Surrogate-model predictions

orthorhombic Al4CO4(010) deposited on rutile CoF2(101) by ML-r2SCAN+rVV10 -> work of separation W_sep 2 J m⁻²
tetragonal Ta2Si(101) deposited on cubic Ir(110) by ML-r2SCAN+rVV10 -> work of separation W_sep 6.1 J m⁻²
cubic BaNbO3(100) deposited on pyrite-type PtAs2(100) by ML-r2SCAN+rVV10 (remark: this method failed a lab check: work of separation) -> work of separation W_sep 1.8 J m⁻²
Pm-3m HfRu(110) on I4/mcm Hf2Si(001) by ML-r2SCAN+rVV10 -> work of separation W_sep 4 J m⁻²
rock-salt LiH(100) deposited on α-Ge3N4(10-10) by ML-r2SCAN+rVV10 -> work of separation W_sep 1.6 J m⁻²
cubic Cu3Au(111) deposited on tetragonal WSi2(001) by ML-r2SCAN+rVV10 -> work of separation W_sep 3.1 J m⁻²
tetragonal Ni3P(101) deposited on rhombohedral RbTbSe2(0001) by ML-r2SCAN+rVV10 (remark: this method failed a lab check: work of separation) -> work of separation W_sep 0.5 J m⁻²
Fm-3m Ir(110) on P63/mcm Hf5Si3(0001) by ML-r2SCAN+rVV10 -> work of separation W_sep 6.5 J m⁻²
R-3m PtCoO2(0001) on Fm-3m BaO(100) by ML-r2SCAN+rVV10 (remark: this method failed a lab check: work of separation) -> work of separation W_sep 1.8 J m⁻²
hexagonal TaSi2(10-10) deposited on tetragonal MoO2(001) by ML-r2SCAN+rVV10 -> work of separation W_sep 2.8 J m⁻²
CsCl-type YbPd(111) deposited on rhombohedral In6WO12(0001) by ML-r2SCAN+rVV10 (remark: this method failed a lab check: work of separation) -> work of separation W_sep 1.8 J m⁻²
cubic LuMg(100) deposited on 4H SiC(11-20) by ML-r2SCAN+rVV10 (remark: this method failed a lab check: work of separation) -> work of separation W_sep 3.6 J m⁻²
orthorhombic Ir2Si(001) deposited on orthorhombic Ca2SnO4(101) by ML-r2SCAN+rVV10 (remark: this method failed a lab check: work of separation) -> work of separation W_sep 1.8 J m⁻²
B-terminated W2B(001)–TiAl(101) interface by ML-r2SCAN+rVV10 (remark: this method has passed no lab check, and failed one on pairs that react) -> work of separation W_sep 4.4 J m⁻²
antifluorite Rh2P(111) deposited on trigonal Pr2O2S(0001) by ML-r2SCAN+rVV10 (remark: this method failed a lab check: work of separation) -> work of separation W_sep 1.6 J m⁻²
fcc Cu(111) deposited on orthorhombic Sc2S3(001) by ML-r2SCAN+rVV10 (remark: this method failed a lab check: work of separation) -> work of separation W_sep 1.1 J m⁻²